Predictions of a model fitted to DFT for known or invented materials:

Task: estimate the ML-r²SCAN result for AgTa<sub>5</sub>Si<sub>4</sub> [No. 12].
Answer: resistivity times mean free path 27.3 ×10⁻¹⁶ Ω m²